Machine-learning estimates, not calculations

Calculations on the nearest-neighbour pair of the Ta-on-Si substitution and the Cu-on-Si substitution in HfSiO4 (I41/amd) with ML-HSE06 yield a charge-conserving binding energy for Cu_Si(-3) + Ta_Si(0) → Cu_Si–Ta_Si(-3) of 0.34 eV. Calculations on a nearest-neighbor pair of a manganese interstitial and tellurium substituting for silicon in diamond cubic Si with surrogate HSE06 yield a charge-neutral pair binding energy of 0.8 eV. Calculations on a Co atom at an interstitial site beside a V_Si vacancy in orthorhombic Si2N2O with estimated HSE06 yield a charge-neutral pair binding energy of 6.04 eV. With ML-estimated HSE06, we obtain for Nb on B's site next to interstitial Cl in zinc-blende BN a binding energy associated with Nb_B(+1) + Cl_i(0) → Nb_B–Cl_i(+1) of 1.94 eV. Calculations on the Te_O-K_i pair in monoclinic HfO2 with ML-predicted HSE06 yield a binding energy (positive if they attract) (Fermi level at the host's own trapped hole's level) of -1.68 eV. With ML-predicted HSE06, we obtain for Mg replacing a Si atom paired with substitutional Zr on the Si sublattice in beta-Si3N4 an association energy for Mg_Si(0) + Zr_Si(0) + h⁺ → Mg_Si–Zr_Si(+1) of 0.71 eV. With estimated HSE06, we obtain for Mn on Al's site next to Te on N's site in w-AlN a binding energy (positive if they attract) (Mn_Al(+2) + Te_N(+1) → Mn_Al–Te_N(+3)) of 0.31 eV. With surrogate HSE06, we obtain for the Al_La-Mg_La pair in hexagonal La2O3 a binding energy with pair and constituents neutral of 0.26 eV. Calculations on N on O's site next to O on Ga's site in β-Ga2O3 (C2/m) with surrogate HSE06 yield a binding energy (positive if they attract) (N_O(+2) + O_Ga(+2) → N_O–O_Ga(+4)) of 2.02 eV. Calculations on the Ni interstitial paired with the B_C substitutional defect at nearest-neighbour distance in 4H-SiC (P63mc) with ML-HSE06 yield a pair binding energy for a Fermi level at the conduction band's bottom of 0.34 eV. With ML-estimated HSE06, we obtain for La substituting for Hf directly beside a single W atom replacing Zr in HfZrO4 (Pc) (an ordered alloy) a complex binding energy, La_Hf(-1) + W_Zr(-2) → La_Hf–W_Zr(-3) of 0.08 eV. With surrogate HSE06, we obtain for the first-neighbour pair formed by the Sn-on-Si substitution and a single K interstitial in α-quartz SiO2 (P3221) a E_B (neutral) of 2.67 eV. Calculations on a single Ba atom replacing Ga immediately neighbouring O occupying one As site in zinc-blende GaAs with ML-estimated HSE06 yield a binding energy of the complex formed via Ba_Ga(0) + O_As(+1) → Ba_Ga–O_As(+1) of 1.55 eV. Calculations on a nearest-neighbor pair of B on the In site and an Ag atom occupying an In site in zinc-blende InP with ML-predicted HSE06 yield a neutral binding energy of 0.17 eV. With ML-predicted HSE06, we obtain for the Nb_Sn substitutional defect as a nearest neighbour of interstitial Co in rutile SnO2 an association energy for Nb_Sn(+1) + Co_i(+1) → Nb_Sn–Co_i(+2) of -0.27 eV.